Predictions of a model fitted to DFT for known or invented materials (not first-principles results):

Q: What does ML-r2SCAN+rVV10 give for C$_6$H$_{14}$Mn$_2$N$_2$O$_{10}$P$_2$ (P2$_1$/c)?
A: The hole density of states mass is 16 m_e.